Machine-learning estimates, not calculations

[surrogate r2SCAN+rVV10] In(001) (I4/mmm)/GaP(100) (F-43m) (remark: this method failed a lab check: work of separation): interface separation energy = 1.38 J/m2